Surrogate-model predictions

Calculations on Im-3m Cs(110) on Pm-3m CuAu3(100) with ML-estimated r2SCAN+rVV10 yield a W<sub>sep</sub> of 1.14 J/m^2.